Surrogate-model predictions for known or invented materials (not first-principles results)

When WSi2(110)/ML GaSe is calculated with ML-r2SCAN+rVV10, the unrelaxed work of adhesion is 0.61 J/m^2.
When Cu1 Eu2 H4 O12 S2 (space group P2_1/c, No. 14) is calculated with ML-r²SCAN, the K0 is 65 GPa.
When O18 Po2 Ta3 Th1 Y3 (space group Cm, No. 8) is calculated with ML-r²SCAN, the rigidity modulus is 76 GPa.
When the intermetallic ScZn (211) surface (space group Pm-3m, No. 221) is calculated with ML-r²SCAN, the specific surface energy is 1.57 J/m^2.
We ran ML-HSE06 on non-crystalline O82Si15Te3 (remark: a learned potential made the glass) and found that its estimated bandgap without tail states is 4.92 eV.
When the barium bismuth tin sulfide BaBi2SnS6 (space group P2_1/m, No. 11) is calculated with ML-r2SCAN+rVV10 and PBEsol+U, the optical dielectric constant is 9.6.
We ran ML-r²SCAN on an amorphous SiO2/HfO2 stack with an oxide layer whose cations are 50% lanthanum and 50% vanadium (remark: a learned potential made the glass; this method failed a lab check; the HfO2 is largely crystalline) and found that its gate threshold voltage shift is -0.386 V.
We ran ML-r²SCAN on intermetallic In2AgPdAu8 (space group P2, No. 3) and found that its bare plasma frequency ωpl is 6.30 eV.
We ran ML-r²SCAN on the interface between crystalline Zr3Sr and amorphous Al2O3 (remark: a learned potential made the glass) and found that its unrelaxed W_sep is 3.59 J/m^2.
When In substituting for Cd (In_Cd) in magnesium cadmium sulfide MgCdS2 (space group Pmn2_1, No. 31) is calculated with ML-DD-RSH-CAM (remark: further charges may be stable), the acceptor level (0/-1) above Ev is 3.76 eV.
We ran ML-HSE06+D3 on Cu1 S1 Se1 Sn1 (space group Pnma, No. 62) and found that its estimated band gap Eg is 0.00 eV.
When the (10-10) surface of Ni9Mo4Sn5 (space group P-3m1) is calculated with ML-r²SCAN, the work function φ is 4.71 eV.
When the cobalt aluminum chromium selenide Co2AlCr3Se8 (space group R-3m, No. 166) (at 300 K) is calculated with ML-r²SCAN, the isotopically pure lattice thermal conductivity is 12.6 W/(m·K).
We ran ML-r2SCAN+rVV10 on a neutral Bi vacancy (V_Bi) in bismuth indium sulfide Bi7InS12 (space group Pm, No. 6) (Bi-rich) and found that its defect formation enthalpy ΔHf is 2.70 eV.
We ran ML-r2SCAN and r2SCAN+rVV10 on B1 H1 O2 (space group Cmc2_1, No. 36) and found that its optical dielectric constant is 2.59.
We ran ML-r2SCAN with hybrid band edges on amorphous Y0.9Al0.1O1.29N0.14 on top of GaN (remark: a learned potential made the glass; this method failed a lab check) and found that its conduction band offset (barrier for electrons) is 1.38 eV.
We ran ML-HSE06 on N7 Sc1 Se4 W1 Zn2 Zr4 (space group P2_1/c, No. 14) and found that its estimated band gap Eg is 1.37 eV.
When the (01-13) surface of Ga4P3As (space group P3m1) is calculated with ML-r2SCAN+rVV10, the specific surface energy is 0.98 J/m^2.
We ran ML-r²SCAN on amorphous Te47Si40Zr13 oxide (remark: a learned potential made the glass) and found that its zero-frequency dielectric constant is 11.6.
We ran ML-r2SCAN+rVV10 with HSE06 band edges on monolayer ZrNCl on Zn(0001) (remark: this method failed a lab check) and found that its Schottky barrier to the conduction band is 0.20 eV.
When non-crystalline MgO-B2O3 (molar ratio 71:29) is calculated with ML-r2SCAN+rVV10 (remark: a learned potential made the glass), the elastic modulus (E) is 93 GPa.
When intermetallic Ti8Os7Al15 (space group Imm2, No. 44) is calculated with ML-r²SCAN, the bare plasma frequency ωpl is 1.56 eV.
When Ge8 Mg7 P4 Sb12 V1 (space group P3, No. 143) is calculated with ML-HSE06, the estimated band gap Eg is 0.74 eV.
When P4/mmm MnAl(001) on R-3m Sb2Te3(0001) is calculated with ML-r2SCAN+rVV10 (remark: this method failed a lab check), the work of separation (WoS) is 1.56 J/m^2.